Estimates for ideal, clean interfaces

## Pm-3m TmTl(110) on Pbcn Mo2C(010)
estimated r2SCAN+rVV10 results
interface separation energy: 3.37 J/m^2